compound, functional, remark, zero-frequency dielectric constant
amorphous Zr0.37Hf0.32B0.26Y0.05O1.845, ML-r2SCAN, a learned potential made the glass, 16.9
amorphous Si38Hf31B31 oxide, ML-r2SCAN, a learned potential made the glass, 6.86
amorphous Nb83La17 oxide, ML-r2SCAN, a learned potential made the glass, 23.4
amorphous Sn66As17Ga17 oxide, ML-r2SCAN, a learned potential made the glass, 13.4
amorphous Si0.4Ta0.4Hf0.2O2.2, ML-r2SCAN, a learned potential made the glass, 10.0
amorphous Hf39Si31Mg19Ti11 oxide, ML-r2SCAN, a learned potential made the glass, 12.2
amorphous In0.73Sn0.15Ga0.09Zn0.03O1.56, ML-r2SCAN, a learned potential made the glass, 15.6
amorphous C92Mg8 oxide, ML-r2SCAN, a learned potential made the glass, 4.85
amorphous Sb0.44Se0.48S0.08, ML-r2SCAN, a learned potential made the glass, 28.6
amorphous Hf0.4Al0.29Ti0.25Ta0.06O1.885, ML-r2SCAN, a learned potential made the glass, 17.8
amorphous Ta84Mo16 oxide, ML-r2SCAN, a learned potential made the glass, 19.1
amorphous Al52B22Si14Ba12 oxide, ML-r2SCAN, a learned potential made the glass, 7.20
"amorphous silicon boron aluminum oxynitride (B/(Si+B+Al) = 0.09, Al/(Si+B+Al) = 0.08, N/(N+O) = 0.23)", ML-r2SCAN, a learned potential made the glass, 4.84
"amorphous scandium aluminum calcium oxynitride (Al/(Sc+Al+Ca) = 0.33, Ca/(Sc+Al+Ca) = 0.17, N/(N+O) = 0.33)", ML-r2SCAN, a learned potential made the glass, 16.4
"amorphous titanium magnesium hafnium oxynitride (Mg/(Ti+Mg+Hf) = 0.34, Hf/(Ti+Mg+Hf) = 0.21, N/(N+O) = 0.46)", ML-r2SCAN, a learned potential made the glass, 23.8
amorphous Al0.85Ti0.15O1.57, ML-r2SCAN, a learned potential made the glass, 10.7
amorphous La0.67Si0.17Ta0.16O1.745, ML-r2SCAN, a learned potential made the glass, 20.8
amorphous Ge0.4As0.21Se0.39, ML-r2SCAN, a learned potential made the glass, 17.3
amorphous Hf59Si28Al13 oxynitride with 50% N, ML-r2SCAN, a learned potential made the glass, 17.1
amorphous Hf60Al29Lu11 oxide, ML-r2SCAN, a learned potential made the glass, 15.8
amorphous La41Hf41Zr18 oxide, ML-r2SCAN, a learned potential made the glass, 22.5
amorphous Si35H57N8 at 2.088 g/cm³, ML-r2SCAN, a learned potential made the glass, 8.2
amorphous Fe44Si41Ca15 oxide, ML-r2SCAN, a learned potential made the glass, 8.6
amorphous Ga0.59Al0.3Te0.11O1.555, ML-r2SCAN, a learned potential made the glass, 10.9
amorphous Si0.73Li0.27O1.595, ML-r2SCAN, a learned potential made the glass, 5.04
amorphous Ge0.05As0.13Te0.11Se0.71, ML-r2SCAN, a learned potential made the glass, 11.7
amorphous Si0.5Ti0.37Pb0.13O1.87, ML-r2SCAN, a learned potential made the glass, 10.5
amorphous Zr0.64Hf0.28Si0.08O2, ML-r2SCAN, a learned potential made the glass, 20.7
"amorphous As–Te–Se (60 at.% As, 20 at.% Te and 20 at.% Se)", ML-r2SCAN, a learned potential made the glass, 16.9
amorphous Zn0.54P0.21Ga0.13Hf0.12O1.5, ML-r2SCAN, a learned potential made the glass, 11.0
amorphous Ge0.11Sb0.27Te0.47S0.15, ML-r2SCAN, a learned potential made the glass, 34.7
amorphous In0.45Ga0.28Pb0.27O1.365, ML-r2SCAN, a learned potential made the glass, 16.7